| crystal | space group | case | method | remark | result |
|---|---|---|---|---|---|
| PrTeF | P4/nmm | - | ML-r²SCAN+rVV10 | without LO-TO splitting | top zone-centre optical mode 280 cm⁻¹ |
| Y₅SbS₄ (105) surface | Immm | - | ML-r²SCAN+rVV10 | - | work function φ 2.73 eV |
| Ca2HfZrO6 | P21/c | - | ML-G0W0 with spin-orbit coupling | - | predicted Eg 6.52 eV |
| SbSeI (antimony selenide iodide) | Pnma | (001)-oriented surface | ML-r²SCAN+D4 | - | surface energy σ 0.15 J/m² |